(La<sub>2</sub>O<sub>3</sub>)<sub>0.37</sub>(HfO<sub>2</sub>)<sub>0.63</sub> glass by ML-r2SCAN (remark: a learned potential made the glass) => static dielectric constant 22.6
(Nb<sub>2</sub>O<sub>5</sub>)<sub>0.481</sub>(Al<sub>2</sub>O<sub>3</sub>)<sub>0.358</sub>(SiO<sub>2</sub>)<sub>0.113</sub>(La<sub>2</sub>O<sub>3</sub>)<sub>0.047</sub> glass by ML-r2SCAN (remark: a learned potential made the glass) => static dielectric constant 14.9
(In<sub>2</sub>O<sub>3</sub>)<sub>0.639</sub>(BaO)<sub>0.361</sub> glass by ML-r2SCAN (remark: a learned potential made the glass) => static dielectric constant 15.2
amorphous Ta53Bi21La16Al10 oxide by ML-r2SCAN (remark: a learned potential made the glass) => static dielectric constant 20.8
amorphous Si62B38 oxynitride with 45% N by ML-r2SCAN (remark: a learned potential made the glass) => static dielectric constant 5.09
amorphous Ge25P12Te44Se19 by ML-r2SCAN (remark: a learned potential made the glass) => static dielectric constant 19.3
(HfO<sub>2</sub>)<sub>0.75</sub>(GeO<sub>2</sub>)<sub>0.19</sub>(SiO<sub>2</sub>)<sub>0.06</sub> glass by ML-r2SCAN (remark: a learned potential made the glass) => static dielectric constant 15.3
amorphous Ta79Hf14Ti7 oxide by ML-r2SCAN (remark: a learned potential made the glass) => static dielectric constant 19.1
(Al<sub>2</sub>O<sub>3</sub>)<sub>0.565</sub>(La<sub>2</sub>O<sub>3</sub>)<sub>0.122</sub>(SiO<sub>2</sub>)<sub>0.261</sub>(Sc<sub>2</sub>O<sub>3</sub>)<sub>0.052</sub> glass by ML-r2SCAN (remark: a learned potential made the glass) => static dielectric constant 10.6
amorphous Zr76P17Co7 oxide by ML-r2SCAN (remark: a learned potential made the glass) => static dielectric constant 18.2
amorphous Al54Hf46 oxynitride with 28% N by ML-r2SCAN (remark: a learned potential made the glass) => static dielectric constant 15.1
Hf<sub>0.39</sub>La<sub>0.38</sub>Zr<sub>0.23</sub>O<sub>1.081</sub>N<sub>0.486</sub> glass by ML-r2SCAN (remark: a learned potential made the glass) => static dielectric constant 24.9
(Y<sub>2</sub>O<sub>3</sub>)<sub>0.55</sub>(B<sub>2</sub>O<sub>3</sub>)<sub>0.24</sub>(Nb<sub>2</sub>O<sub>5</sub>)<sub>0.21</sub> glass by ML-r2SCAN (remark: a learned potential made the glass) => static dielectric constant 16.9
amorphous Ge27B26Zr25Si22 oxide by ML-r2SCAN (remark: a learned potential made the glass) => static dielectric constant 7.47
Ge<sub>40</sub>Te<sub>12</sub>Se<sub>21</sub>S<sub>27</sub> glass by ML-r2SCAN (remark: a learned potential made the glass) => static dielectric constant 13.1
(ZrO<sub>2</sub>)<sub>0.765</sub>(Lu<sub>2</sub>O<sub>3</sub>)<sub>0.235</sub> glass by ML-r2SCAN (remark: a learned potential made the glass) => static dielectric constant 20.4
amorphous Cu48Hf26Ti26 oxide by ML-r2SCAN (remark: a learned potential made the glass) => static dielectric constant 19.8
amorphous Sb69Mg31 oxynitride with 42% N by ML-r2SCAN (remark: a learned potential made the glass) => static dielectric constant 19.3
Ti<sub>5</sub>Si<sub>58</sub>Te<sub>37</sub> glass by ML-r2SCAN (remark: a learned potential made the glass) => static dielectric constant 13.7
amorphous K16Sb4Se43Te37 by ML-r2SCAN (remark: a learned potential made the glass) => static dielectric constant 22.4
(SnO<sub>2</sub>)<sub>0.611</sub>(ZnO)<sub>0.337</sub>(Al<sub>2</sub>O<sub>3</sub>)<sub>0.053</sub> glass by ML-r2SCAN (remark: a learned potential made the glass) => static dielectric constant 14.1
(TeO<sub>2</sub>)<sub>0.506</sub>(MgO)<sub>0.247</sub>(In<sub>2</sub>O<sub>3</sub>)<sub>0.124</sub>(SiO<sub>2</sub>)<sub>0.124</sub> glass by ML-r2SCAN (remark: a learned potential made the glass) => static dielectric constant 13.9
amorphous Hf59P25Al9Si7 oxide by ML-r2SCAN (remark: a learned potential made the glass) => static dielectric constant 11.1
amorphous Zr39Hf33Al17Ni11 oxide by ML-r2SCAN (remark: a learned potential made the glass) => static dielectric constant 19.0
(Bi<sub>2</sub>O<sub>3</sub>)<sub>0.598</sub>(La<sub>2</sub>O<sub>3</sub>)<sub>0.187</sub>(SiO<sub>2</sub>)<sub>0.214</sub> glass by ML-r2SCAN (remark: a learned potential made the glass) => static dielectric constant 22.5
Si<sub>25</sub>C<sub>14</sub>N<sub>12</sub>H<sub>49</sub> glass (at.%, density 1.831 g/cm³) by ML-r2SCAN (remark: a learned potential made the glass) => static dielectric constant 5.11
amorphous Ge47S35Te18 by ML-r2SCAN (remark: a learned potential made the glass) => static dielectric constant 20.8
amorphous La66In20Ca14 oxynitride with 22% N by ML-r2SCAN (remark: a learned potential made the glass) => static dielectric constant 24.4
(In<sub>2</sub>O<sub>3</sub>)<sub>0.17</sub>(SnO<sub>2</sub>)<sub>0.304</sub>(WO<sub>3</sub>)<sub>0.281</sub>(HfO<sub>2</sub>)<sub>0.246</sub> glass by ML-r2SCAN (remark: a learned potential made the glass) => static dielectric constant 15.1
amorphous Zr52Cr40Si8 oxide by ML-r2SCAN (remark: a learned potential made the glass) => static dielectric constant 16.3
(Sc<sub>2</sub>O<sub>3</sub>)<sub>0.361</sub>(SiO<sub>2</sub>)<sub>0.639</sub> glass by ML-r2SCAN (remark: a learned potential made the glass) => static dielectric constant 10.4
(La<sub>2</sub>O<sub>3</sub>)<sub>0.418</sub>(TeO<sub>2</sub>)<sub>0.582</sub> glass by ML-r2SCAN (remark: a learned potential made the glass) => static dielectric constant 18.9